Pnnm Pd2B(101) on Fm-3m CaO(100) by ML-r2SCAN+rVV10 with HSE06 band edges (remark: this method failed a lab check) → electron barrier 3.04 eV
Im-3m W(110) on P42/mnm SnO2(101), fit 2 by ML-r2SCAN+rVV10 with HSE06 band edges (remark: this method failed a lab check) → electron barrier -0.18 eV
cubic Ba3SnO(100) on orthorhombic Sb2S3(100) by ML-r2SCAN+rVV10 with HSE06 band edges (remark: this method failed a lab check) → electron barrier 0.44 eV
bcc Mo(100) on cubic CaF2(110) by ML-r2SCAN+rVV10 with HSE06 band edges (remark: this method failed a lab check) → electron barrier 2.49 eV
L12 VRh3(100) on rhombohedral Ge4As2Te7(0001) by ML-r2SCAN+rVV10 with HSE06 band edges (remark: this method failed a lab check) → electron barrier 0.06 eV
tetragonal MoSi2(001) on IrAsTe(001) [Pnma] by ML-r2SCAN+rVV10 with HSE06 band edges (remark: this method failed a lab check) → electron barrier 0.51 eV
Pm-3m TiIr3(100) on P-62m NaO(10-10), fit 2 by ML-r2SCAN+rVV10 with HSE06 band edges (remark: this method failed a lab check) → electron barrier 1.44 eV
Fm-3m Pt(100) on P-3m1 Ge2As2Te5(0001), fit 2 by ML-r2SCAN+rVV10 with HSE06 band edges (remark: this method failed a lab check) → electron barrier 0.20 eV
cubic FeCo(110) on hexagonal K3As(10-10) by ML-r2SCAN+rVV10 with HSE06 band edges (remark: this method failed a lab check) → electron barrier 0.06 eV
cubic ScAs(100) on tetragonal CdSiAs2(110) by ML-r2SCAN+rVV10 with HSE06 band edges (remark: this method failed a lab check) → electron barrier 0.80 eV
tetragonal TaMoN(001) on tetragonal AgGaS2(101) by ML-r2SCAN+rVV10 with HSE06 band edges (remark: this method failed a lab check) → electron barrier 0.75 eV
tetragonal TaP(101) on CdHgTe2(100) [P-4m2] [zincblende (110)], fit 2 by ML-r2SCAN+rVV10 with HSE06 band edges (remark: this method failed a lab check) → electron barrier -0.33 eV
Im-3m Na(110) on P-62m CaP(10-10) by ML-r2SCAN+rVV10 with HSE06 band edges (remark: this method failed a lab check) → electron barrier 0.26 eV
Im-3m Na(100) on I41/amd ZrSiO4(100) by ML-r2SCAN+rVV10 with HSE06 band edges (remark: this method failed a lab check) → electron barrier 1.04 eV
rutile IrO2(101) on orthorhombic OsAs2(001) by ML-r2SCAN+rVV10 with HSE06 band edges (remark: this method failed a lab check) → electron barrier 0.74 eV
cubic TmAu(110) on rock-salt KF(100) by ML-r2SCAN+rVV10 with HSE06 band edges (remark: this method failed a lab check; 4f levels left out) → electron barrier 0.56 eV
hexagonal C(0001) on monoclinic LuTaO4(010) by ML-r2SCAN+rVV10 with HSE06 band edges (remark: this method failed a lab check) → electron barrier 1.36 eV
fluorite-type PrH2(111) on cubic PbSe(110) by ML-r2SCAN+rVV10 with HSE06 band edges (remark: this method failed a lab check; 4f levels left out) → electron barrier -0.56 eV
cubic Yb(111) on monoclinic HfS3(001) by ML-r2SCAN+rVV10 with HSE06 band edges (remark: this method failed a lab check) → electron barrier 0.07 eV
Fm-3m Ni(111) on R-3m GaGeTe(0001) by ML-r2SCAN+rVV10 with HSE06 band edges (remark: this method failed a lab check) → electron barrier 0.35 eV
bcc Nb(110) on orthorhombic Sb2Se3(100) by ML-r2SCAN+rVV10 with HSE06 band edges (remark: this method failed a lab check) → electron barrier 0.63 eV
Fm-3m Ag(100) on P63/m PrBr3(10-11) by ML-r2SCAN+rVV10 with HSE06 band edges (remark: this method failed a lab check; 4f levels left out) → electron barrier 0.92 eV
α-Al(111) on tetragonal SnO2(100) by ML-r2SCAN+rVV10 with HSE06 band edges (remark: this method failed a lab check) → electron barrier -0.54 eV
fcc Pd(100) on rhombohedral CdCN2(01-12) by ML-r2SCAN+rVV10 with HSE06 band edges (remark: this method failed a lab check) → electron barrier 2.26 eV